Cs5PuMg2VTeO12 [P21] / ML-r2SCAN+U / mean electron effective mass 31 m_e
Al2TeSe2 [I41md] / ML-DFT-r2SCAN / mean electron effective mass 0.47 m_e
Br8H12ClV3O [P-1] / ML-r2SCAN+rVV10 / mean electron effective mass 21.1 m_e
CuMnO3 [P-1] / ML-DFT-r2SCAN / mean electron effective mass 2.35 m_e
KZnPdF5 [C2/c] / ML-DFT-r2SCAN / mean electron effective mass 4.1 m_e
V3RuAu2O12 [Imm2] / ML-r2SCAN+U / mean electron effective mass 3.0 m_e
K2Ga2O(VO4)2 [P-1] / ML-DFT-r2SCAN / mean electron effective mass 14.9 m_e
KAlS3 [P-1] / ML-r2SCAN+rVV10 / mean electron effective mass 1.52 m_e
ordered Na0.8Li1.2TiS3 [P213] / ML-DFT-r2SCAN / mean electron effective mass 5.6 m_e
Ag2ZnMnO4 [P2/m] / ML-r2SCAN+U / mean electron effective mass 0.89 m_e
GaCCl6F [P-1] / ML-r2SCAN+rVV10 / mean electron effective mass 2.9 m_e
SrMgPH [R-3m] / ML-DFT-r2SCAN / mean electron effective mass 0.52 m_e
Cs2Ba3Mo5O28 [C2/c] / ML-DFT-r2SCAN / mean electron effective mass 31 m_e
ordered LaGa2As0.125P2.875 [Pm] / ML-r2SCAN, without spin-orbit coupling, over all directions / mean electron effective mass 0.47 m_e
C22H20CuN4O6 [Cc] / ML-r2SCAN+rVV10 / mean electron effective mass 20.4 m_e
HgBeSe2 [Pmn21] / ML-DFT-r2SCAN / mean electron effective mass 0.137 m_e